Crystal & Symmetry & Theory & Largest sphere-integrated spin magnetic moment [μB] \\
\hline
Mo2CoPtN & P4/mmm & ML-r2SCAN meta-GGA & 1.45 \\
GaCu$_3$Al$_2$ & P6$_3$/mmc, hexagonal & ML-r2SCAN meta-GGA & 0.35 \\
NiCoSb$_4$O$_{12}$ & P1, triclinic & ML-r²SCAN+U & 2.54 \\
TcCoCsHS$_2$O$_4$ & P$\bar{1}$, triclinic & ML-r2SCAN meta-GGA & 2.36 \\
Cr$_7$Nb$_2$Li$_7$Rb$_7$O$_{33}$ & P2$_1$, monoclinic & ML-r2SCAN meta-GGA & 0.92 \\
Ba4La2Cu5FeO14 & Cmmm & ML-r²SCAN+U & 2.93 \\
ZnCr$_3$B$_6$ & P2$_1$/m, no. 11 & ML-r2SCAN meta-GGA & 1.65 \\
Ir$_3$MoLa & C2/m, monoclinic & ML-r2SCAN meta-GGA & 0.33 \\
MgCrInP$_2$O$_8$F$_2$ & P$\bar{1}$, triclinic & ML-r²SCAN+U & 2.41 \\
Ti6CuHg & Amm2 & ML-r2SCAN meta-GGA & 0.91 \\
PtGd$_2$BaO$_5$ & P4/mbm, tetragonal & ML-r2SCAN meta-GGA & 6.94 \\
Pt$_7$Cr$_9$V$_6$N$_7$ & P4/mmm, tetragonal & ML-r2SCAN meta-GGA & 2.34 \\
MnCa$_3$S$_4$ & P2/c, monoclinic & ML-r2SCAN meta-GGA & 4.47 \\
Ta$_2$CoO$_6$ & P4$_2$/mnm, tetragonal & ML-r²SCAN+U & 2.62 \\
La3Co2Ni4 & C2/m & ML-r2SCAN meta-GGA & 1.67 \\
UH2F4 & C2/m & ML-r²SCAN+U+rVV10 & 1.72 \\
Sr2CrTa2O8 & P-1 & ML-r²SCAN+U & 3.03 \\
Ba2CoHgO4 & P4/mmm & ML-r²SCAN+U & 2.39 \\
Fe$_2$ScP$_2$ & P$\bar{3}$m1, trigonal & ML-r2SCAN meta-GGA & 2.05 \\
VAl$_2$Ta$_3$O$_9$ & C2/m, monoclinic & ML-r²SCAN+U & 1.99 \\
MnLi$_2$Cl$_5$ & Cm, monoclinic & ML-r²SCAN+U+rVV10 & 3.75 \\
CrSb2Se6 & C2/m & ML-r²SCAN+rVV10 & 2.78 \\
Sn$_4$Fe$_3$ & C2/m, monoclinic & ML-r2SCAN meta-GGA & 2.59 \\
Os$_2$ScSi$_2$ & I4/mmm, tetragonal & ML-r2SCAN meta-GGA & 0.23 \\